1. RbTe4Y (P4/nbm): ML-r2SCAN+rVV10 hole eff. mass 0.4 m₀